Rb2Tl3InCl6 [C2/m]
functional: ML-r²SCAN+rVV10
valence-band hole effective mass: 2.17 m_e

Cs2PO2N [Cmcm]
functional: ML-r²SCAN
valence-band hole effective mass: 3.14 m_e

TbInZrS5 [P-3m1]
functional: ML-r²SCAN+rVV10
valence-band hole effective mass: 1.07 m_e

Cs3Rb2Mg20As9N6 [P4/mmm]
functional: ML-r²SCAN+rVV10
valence-band hole effective mass: 0.99 m_e

C4H2N2NiO5S [P2_1]
functional: ML-r²SCAN+rVV10
valence-band hole effective mass: 7.9 m_e

Na2HgPS4 [I-42m]
functional: ML-HSE06 with spin-orbit coupling where it matters, averaged at 300 K, over all directions
direction-averaged hole mass from HSE06: 1.29 m_e

LuTaP4O14 [C2/c]
functional: ML-r²SCAN
valence-band hole effective mass: 11.4 m_e

ZnNpI6 [P-31m]
functional: ML-r²SCAN+rVV10
valence-band hole effective mass: 2.20 m_e

C16H26Cl4P2O8Pt [P-1]
functional: ML-r²SCAN+rVV10
valence-band hole effective mass: 16.5 m_e

Gd2MoO5 [C2/m]
functional: an ML model of a calculation of effective masses (r²SCAN on HSE06's structure, without spin-orbit coupling)
average hole effective mass: 4.0 m_e

C12H15NO [P2_1]
functional: ML-r²SCAN+rVV10
valence-band hole effective mass: 8.8 m_e

Cu2Mn3Fe(PO4)6 [P1]
functional: ML-r²SCAN+U
valence-band hole effective mass: 5.6 m_e

Ba3ScRhO6 [R-3c]
functional: ML-r²SCAN
valence-band hole effective mass: 4.4 m_e

RbVB2O6 [Pmn21]
functional: ML-r²SCAN
valence-band hole effective mass: 4.2 m_e

As5O6(PO4) [P2_12_12_1]
functional: ML-r²SCAN
valence-band hole effective mass: 5.3 m_e

RbCoCrF6 [Cm]
functional: ML-r²SCAN+U
valence-band hole effective mass: 26.8 m_e